Values estimated by a neural network for materials that may not exist:

When cubic Sr3Ir4Al4 in I-43m is calculated with an ML model of the bands' velocities (r2SCAN, with PBEsol's spin-orbit correction), the plasma energy in r2SCAN is 2.4 eV.
We ran ML-HSE06 hybrid DFT on orthorhombic Cs5Au5HgBi4 in Fmmm and found that its predicted band gap is 1.3 eV.
When Ta82Co10B8 glass is calculated with ML-r2SCAN meta-GGA (remark: a learned potential made the glass), the formation energy is 0.1 eV/atom.
We ran an ML model of a learned potential on amorphous Sb20Mg12Se68 and found that its density is 4.7 g/cm³.
We ran ML-r2SCAN meta-GGA on tetragonal Mn3Pt12Sb in P4/mmm and found that its bulk modulus is 221 GPa.
We ran ML-r2SCAN meta-GGA on HoMg3 in Cmcm and found that its plasma frequency is 4.0 eV.
When the (201) surface plane of tetragonal Ba2Au2Cd in P4/mbm is calculated with ML-RPBE, the adsorption energy of N by RPBE is 0.8 eV.
We ran ML-r2SCAN+rVV10 on ML WS2 on a Cd(10-10) electrode and found that its unrelaxed work of separation is 0.4 J/m².
When Hf3Zr on amorphous Al2O3 is calculated with ML-r2SCAN meta-GGA (remark: a learned potential made the glass; this method failed a lab check), the effective work function is 3.7 eV.
We ran ML-r2SCAN+U on trigonal MgTiTeO6 in P-31c (for T = 300 K) and found that its isotopically pure lattice thermal conductivity is 7 W/(m K).
We ran ML-r2SCAN meta-GGA on the (110) surface plane of cubic TbPoF in P2_13 (remark: 4f levels left out) and found that its ionization energy is 5.3 eV.
When amorphous (ZnO)0.42(HfO2)0.31(ZrO2)0.27 is calculated with ML-r2SCAN+rVV10 (remark: a learned potential made the glass), the density is 7.0 g/cm³.
We ran ML-r2SCAN meta-GGA on Sc2NiZnC in P4/mmm and found that its formation energy is -0.4 eV/atom.
When a dilute Ca solute in La in P63/mmc is calculated with ML-r2SCAN meta-GGA, the heat of solution from its element is 0.2 eV.
When WAlCN in P63mc (at 300 K) is calculated with ML-r2SCAN meta-GGA, the isotopically pure lattice thermal conductivity is 97 W/(m K).
We ran ML-r2SCAN meta-GGA on the (11-24) surface of DyCuGe in P63/mmc and found that its work function is 3.6 eV.
We ran ML-r2SCAN, from the Fermi surface on trigonal Sc3Ga3Al in P-3m1 and found that its mean plasma frequency is 3.0 eV.
We ran ML-r2SCAN+rVV10 on Li2O(111) on KPrTe2(0001) (remark: this method failed a lab check) and found that its work of separation is 0.2 J/m².
When hexagonal Al2ZrN3 in P6_3mc is calculated with ML-r2SCAN meta-GGA, the shear modulus is 116 GPa.
When WFe3Ni2 in P4/mmm is calculated with ML-r2SCAN meta-GGA, the predicted band gap is 0.0 eV.
When tetragonal CaTi7Al2ZnPt in P4/nmm is calculated with ML-r2SCAN meta-GGA, the bulk modulus is 93 GPa.
We ran ML-r2SCAN with HSE06's shift on amorphous (GeO2)0.55(TiO2)0.45 (remark: a learned potential made the glass; this method failed a lab check) and found that its predicted Tauc gap is 4.5 eV.
We ran ML-r2SCAN with hybrid band edges on amorphous Si0.9Lu0.1O1.95 on top of ML MoS2 (remark: a learned potential made the glass; this method failed a lab check) and found that its electron barrier is 3.0 eV.
When Au-doped Ni at 750 K is calculated with ML-r2SCAN meta-GGA, the free energy of segregation to grain boundaries is -0.6 eV.